Machine-learning estimates, not calculations

β-silicon nitride [P63/m, #176], C-P pair (C(Si)–P(N)) by ML-DFT-HSE06 → pair binding energy (positive means attraction) for C(Si)• + P(N)•• -> (C(Si)-P(N))••• 2.9 eV
hexagonal gallium nitride, Se-Sn pair (Se(N)–Sn(Ga)) by ML-predicted DFT-HSE06 → pair binding energy (positive means attraction) for Fermi energy at the conduction band edge -0.79 eV
zinc-blende cadmium telluride, Cu-K pair (Cu(Cd)–K(i)) by ML-predicted DFT-HSE06 → pair binding energy (positive means attraction) for Cu(Cd)′ + K(i)• -> (Cu(Cd)-K(i))× 0.45 eV
β-Ga2O3 [C2/m], P on Ga's site next to Re on Ga's site by ML-estimated DFT-HSE06 → pair binding energy (positive means attraction) for P(Ga)× + Re(Ga)× -> (P(Ga)-Re(Ga))× 0.41 eV
wurtzite aluminum nitride [P63mc, #186], Fe-K pair (Fe(Al)–K(Al)) by surrogate DFT-HSE06 → pair binding energy (positive means attraction) for neutral defects 0.56 eV
monoclinic zirconia [P21/c, #14], Si-Cr pair (Si(O)–Cr(i)) by ML-predicted DFT-HSE06 → pair binding energy (positive means attraction) for Si(O)••• + Cr(i)• -> (Si(O)-Cr(i))•••• 0.54 eV
IGZO [P2/m, #10], Ag-Ag pair (Ag(Ga)–Ag(Ga)), an ordered alloy by ML-estimated DFT-HSE06 (remark: shallow levels aren't counted) → transition level ε(+/0) measured from the VBM 0.36 eV
SiC [P63mc], Li migration by the vacancy mechanism, 4H, on C's site, paired with a vacancy of C, charge +1 by ML-DFT-r2SCAN → migration barrier 4.37 eV
zinc-blende gallium phosphide, Hf-vacancy pair (Hf(Ga)–Vac(P)) by surrogate DFT-HSE06 → pair binding energy (positive means attraction) for Hf(Ga)• + Vac(P)′ -> (Hf(Ga)-Vac(P))× 0.99 eV
alpha-quartz germanium dioxide, Mg-Y pair (Mg(Ge)–Y(Ge)) by ML-estimated DFT-HSE06 (remark: shallow levels aren't counted) → transition level ε(-/2-) measured from the VBM 3.83 eV
GaAs [F-43m], Co migration by the interstitial mechanism, zinc-blende, charge +3 by estimated DFT-HSE06 → migration barrier 1.08 eV
hexagonal lanthanum oxide, N-Li pair (N(O)–Li(i)) by ML-DFT-HSE06 → pair binding energy (positive means attraction) for N(O)••••• + Li(i)• -> (N(O)-Li(i))•••••• -0.19 eV
Sc2O3 [Ia-3], Ca migration by the vacancy mechanism, bixbyite, on Sc's site, paired with a vacancy of Sc, charge -4 by ML-DFT-r2SCAN → migration barrier 2.54 eV
zinc-blende SiGe [F-43m], B on Ge's site next to interstitial N, an ordered alloy by ML-estimated DFT-HSE06 (remark: shallow levels aren't counted) → transition level ε(-/2-) measured down from the CBM 0.07 eV
alpha-quartz silica [P3221, #154], C-Re pair (C(Si)–Re(Si)) by ML-DFT-HSE06 → pair binding energy (positive means attraction) for C(Si)× + Re(Si)′ + e⁻ -> (C(Si)-Re(Si))′′ 1.68 eV
wurtzite beryllium oxide, Si-Sr pair (Si(Be)–Sr(Be)) by ML-estimated DFT-HSE06 → pair binding energy (positive means attraction) for Si(Be)× + Sr(Be)× -> (Si(Be)-Sr(Be))× 0.58 eV
zinc-blende ZnSe, Cl-Na pair (Cl(Se)–Na(i)) by surrogate DFT-HSE06 → pair binding energy (positive means attraction) for Cl(Se)• + Na(i)• + 2 e⁻ -> (Cl(Se)-Na(i))× -0.06 eV
2H-tungsten disulfide [P63/mmc, #194], Te-N pair (Te(S)–N(i)) by surrogate DFT-HSE06 → pair binding energy (positive means attraction) for neutral defects -0.08 eV
zinc-blende ZnTe, diffusion of Te-site O via Te vacancies, net charge 0 by ML-predicted DFT-r2SCAN → migration barrier 2.03 eV
h-BN [P63/mmc], Fe on B's site next to Ga on B's site by ML-predicted DFT-HSE06 → pair binding energy (positive means attraction) for Fe(B)′ + Ga(B)× -> (Fe(B)-Ga(B))′ 0.19 eV
ordered zinc-blende As2GaIn, Sn hopping between interstitial positions, net charge +4 by surrogate DFT-r2SCAN → migration barrier 1.56 eV
diamond-cubic carbon, Cu hopping between interstitial positions, doubly positive by ML-predicted DFT-HSE06 → migration barrier 0.71 eV
monoclinic HfO2 [P21/c], Mg on Hf's site next to interstitial O by estimated DFT-HSE06 → pair binding energy (positive means attraction) for neutral defects 1.41 eV
Y2O3 [Ia-3], As migration by the vacancy mechanism, bixbyite, on O's site, paired with a vacancy of O, charge -1 by ML-predicted DFT-r2SCAN → migration barrier 2.89 eV
bixbyite indium oxide, Ba-La pair (Ba(In)–La(In)) by estimated DFT-HSE06 → pair binding energy (positive means attraction) for Fermi energy at mid-gap 0.07 eV
orthorhombic yttrium fluoride, Pd hopping between interstitial positions, net charge 0 by ML-predicted DFT-r2SCAN → migration barrier 0.72 eV
zinc-blende ZnS [F-43m, #216], F-Ga pair (F(S)–Ga(Zn)) by surrogate DFT-HSE06 → pair binding energy (positive means attraction) for Fermi energy at mid-gap -0.38 eV
diamond cubic Si [Fd-3m], Sb on Si's site next to interstitial Cr by ML-DFT-HSE06 (remark: shallow levels aren't counted) → transition level ε(2+/+) measured from the VBM 0.7 eV
2H-MoS2 [P63/mmc], P on S's site next to Sn on Mo's site by ML-DFT-HSE06 → pair binding energy (positive means attraction) for neutral defects 0.31 eV
α-Al2O3 [R-3c], S on O's site next to Se on O's site by estimated DFT-HSE06 → pair binding energy (positive means attraction) for S(O)× + Se(O)× -> (S(O)-Se(O))× 0.3 eV
rhombohedral lanthanum aluminate [R-3c, #167], Se-Si pair (Se(O)–Si(La)) by estimated DFT-HSE06 (remark: shallow levels aren't counted) → transition level ε(+/-) measured from the VBM 4.63 eV
alpha-germanium, B-Zn pair (B(Ge)–Zn(Ge)) by ML-estimated DFT-HSE06 → pair binding energy (positive means attraction) for Fermi energy at the conduction band edge -0.6 eV